MgRbHF2(110) surface (space group P4/mmm)
functional: ML-r2SCAN meta-GGA
mean of the two principal surface stresses (tension positive): 0.2 N/m

HoMgBi (space group I4/mmm), (001) surface
functional: ML-r2SCAN meta-GGA
mean of the two principal surface stresses (tension positive): 0.5 N/m

lanthanum dicarbide(001) surface (space group I4/mmm)
functional: ML-r2SCAN meta-GGA
mean of the two principal surface stresses (tension positive): 1.5 N/m

InPS3 (space group C2221), (310) surface
functional: ML-r2SCAN+rVV10
mean of the two principal surface stresses (tension positive): 0.1 N/m

AlZrMn2(111) surface (space group Fm-3m)
functional: ML-r2SCAN meta-GGA
mean of the two principal surface stresses (tension positive): 0.7 N/m

InCu6Si3Rh3(001) surface (space group C2/m)
functional: ML-r2SCAN meta-GGA
mean of the two principal surface stresses (tension positive): 1.2 N/m

In4As3Se(110) surface (space group Cmmm)
functional: ML-r2SCAN meta-GGA
mean of the two principal surface stresses (tension positive): 0.4 N/m

MnEuI6(110) surface (space group C2/c)
functional: ML-r2SCAN+rVV10
mean of the two principal surface stresses (tension positive): 0.1 N/m